Machine-learning estimates, not calculations

We ran estimated HSE06 on Sr on Ge's site next to Zr on Ge's site in quartz-type GeO2 and found that its stabilization energy of the pair in Sr_Ge(-2) + Zr_Ge(0) → Sr_Ge–Zr_Ge(-2) is 0.16 eV.
When Ag_C with a neighbouring V_C in rock-salt TiC is calculated with estimated r2SCAN, the migration barrier is 4.83 eV.
We ran ML-HSE06 on the nearest-neighbour configuration of B occupying one N site and the Hf_B substitutional defect in h-BN (P63/mmc) and found that its binding energy (positive if they attract) (B_N(-1) + Hf_B(0) → B_N–Hf_B(-1)) is 2.95 eV.
When one C atom in an interstitial position directly beside a single Mo atom replacing Ti in rutile TiO2 (P42/mnm) is calculated with surrogate HSE06, the association energy for Mo_Ti(+1) + C_i(+1) → Mo_Ti–C_i(+2) is 0.3 eV.
We ran surrogate HSE06 on the Y_Si-Co_i pair in 3C-SiC and found that its pair binding energy for a Fermi level at mid-gap is 1.11 eV.
When Au substituting for Si in the first coordination shell of Cd occupying one Si site in diamond cubic Si is calculated with ML-estimated HSE06, the binding energy of the -1 complex is 1.63 eV.
When a nearest-neighbor pair of a Zr_Mo substitution and La at a Mo site in 2H-MoS2 is calculated with ML-estimated HSE06 (remark: shallow levels aren't counted), the -1/-2 ionization level above the VBM is 0.85 eV.
We ran ML-HSE06 on a C_i interstitial beside a S_P substitution in zinc-blende InP and found that its pair binding energy for a Fermi level at the conduction band's bottom is 0.73 eV.
We ran ML-r2SCAN on B(i) in the -1 charge state in Y3Al5O12 (garnet) and found that its migration energy is 1.32 eV.
We ran ML-HSE06 on substitutional F on the O sublattice paired with S replacing an O atom in quartz (SiO2) (P3221) and found that its binding energy with the Fermi level at mid-gap is 0.59 eV.
We ran estimated HSE06 on a complex of a magnesium-on-zinc substitution and vanadium in an interstitial position in ZnO (zinc(II) oxide) and found that its E_bind for Fermi level at the valence band maximum (positive = bound) is -0.02 eV.
When Sb_i [+3] in Al2O3 (θ-phase) is calculated with ML-r2SCAN, the migration barrier is 1.42 eV.